Estimated by a model fitted to DFT

## film of B13C2(01-12) [R-3m] on CuGaS2(110) [I-42d]
ML-r2SCAN+rVV10 results
remark: this method failed a lab check: work of separation
separation work: 2.22 J m-2